According to ML-DFT-r2SCAN, the (110) surface plane of MoHf3 [Fm-3m] has a surface energy of 1.8 J/m².
According to ML-DFT-r2SCAN, the (11-20) surface of NaNbF6 [R-3] has a surface energy of 0.2 J/m².
At the ML-r²SCAN+rVV10 level, NdCsS2 [P6_3/mmc] (at 300 kelvin) shows an isotopically pure lattice thermal conductivity of 3 W/(m K).
According to ML-r²SCAN+rVV10, C8H8Cd2N16 [P4_2/mmc] has a hole mass of 4 m_e.
According to ML-DFT-HSE06, Ge on As's site in InGa2As3 [I-4m2] (remark: further charges may be stable) has a transition level above valence band (0/-1) of 0.0 eV.
At the ML-DFT-r2SCAN level, an amorphous SiO2/HfO2 stack with an oxide layer whose cations are 50% indium and 50% scandium (remark: a learned potential made the glass; this method failed a lab check; the HfO2 is largely crystalline) shows a threshold shift of -0.12 V.
According to ML-r²SCAN+U+rVV10, Bi3SPdBr6 [P3m1] has a hole mass of 3 m_e.
At the ML-DFT-r2SCAN level, Fe2Ni6B [Fm-3m] shows a shear modulus of 63 GPa.
At the ML-r²SCAN+rVV10 with HSE06 band edges level, P-4m2 CdZnTe2(100) [zincblende (110)] on F-43m InP(110) shows a valence offset (film less substrate) of 0.3 eV.
At the ML-DFT-r2SCAN level, ScSi on a β-Ga2O3 (010) substrate shows an interface energy of -2.2 J/m².
According to ML-DFT-r2SCAN, silicon dissolved at low concentration in silver [P6_3/mmc] has a heat of solution from its element of 0.8 eV.
According to ML-r²SCAN+rVV10, the (10-1) surface plane of WSe4 [C2/c] (from the bulk band edges) has an ionization potential of 4.9 eV.
According to ML-DFT-r2SCAN, iridium dissolved at low concentration in molybdenum has a heat of solution from its element of 0.3 eV.
At the ML-r²SCAN+U+rVV10 level, Sc2MnI2Cl6 [P2_1] shows a hole mass of 4 m_e.
According to ML-DFT-r2SCAN, the (102) surface plane of WAlBaKO6 [P4/nmm] has a surface energy of 0.9 J/m².
According to ML-DFT-r2SCAN, amorphous Zn50Si28Sn22 oxide (remark: a learned potential made the glass) has a static dielectric constant of 11.
At the ML-DFT-r2SCAN level, OsCe3Si [Fmmm] shows a plasma frequency of 1.7 eV.
According to ML-r²SCAN with HSE06 band edges, NbIr on a c-BN (110) substrate (remark: this method failed a lab check) has an electron barrier of 3.0 eV.
At the ML-DFT-r2SCAN level, S/V site exchange in V2O11S2 [C2] (charge: 0) shows an energy to exchange two nearby atoms of 2.1 eV.
At the ML-DFT-r2SCAN level, the (110) surface plane of WSmN3 [C2/m] shows a surface energy of 1.0 J/m².
At the ML-RPBE level, the (103) surface plane of Au2BaSb2 [I4/mmm] shows an adsorption energy of H by RPBE of 0.3 eV.
According to ML-DFT-r2SCAN, Co13Al7Na7O30 [P4_2/nnm] (temperature: 300) has a mean lattice thermal conductivity with one isotope of each element at 300 K by the Boltzmann equation in r2SCAN of 12 W/(m K).
According to ML-DD-RSH-CAM, a gold substitutional on zinc (Au_Zn) in zinc cyanamide [I-42d] (remark: further charges may be stable) has a transition level above valence band (+1/0) of 1.6 eV.
At the ML-DFT-HSE06 level, Sr2(SeN4)2·H2N [P3_1] shows an estimated band gap of 2.8 eV.
According to ML-DFT-r2SCAN, the Pd_O + O_Pd antisite pair in Ga4PdO8 [C2/m] (charge: 0) has an energy to exchange two nearby atoms of 6.3 eV.
According to ML-DFT-r2SCAN, PdIr5Cu6Sc3 [P4/mmm] has a bulk modulus of 190 GPa.
According to ML-r²SCAN+rVV10, Ga7Rb2Te [R-3m] has an estimated band gap of 0.0 eV.
According to an ML model of an optimally tuned hybrid with spin-orbit coupling, VTa7Ba4O24 [R-3c] has an estimated band gap of 4.0 eV.
At the ML-HSE06 with spin–orbit coupling level, the GaAsSb (Sb fraction 0.6875)/InAlAs (In fraction 0.5625) interface, strained to InP (001) (remark: this method failed a lab check) shows an electron barrier from the first layer into the second of -0.2 eV.
According to an ML model of the study of adsorption in HSE06 (starting from r²SCAN's structures), the (001) surface plane of Fe2AuMn2LaO12 [P-1] has an adsorption energy of O by HSE06 of 3.5 eV.
At the ML-HSE06 with spin–orbit coupling level, the InGaP (In fraction 0.3125)/Al0.375Ga0.625As0.0625P0.9375 interface, strained to GaP (001) (remark: this method failed a lab check) shows an electron barrier from the first layer into the second of -0.1 eV.
At the ML-r²SCAN+rVV10 level, the MoO3 (100) [Pnma]/ZrW2 (111) [Fd-3m] interface (remark: this method failed a lab check) shows a work of separation of 4.3 J/m².